an ML model of a learned potential gives amorphous Si87Al13 oxynitride with 38% N a density of 2.65 g/cm3.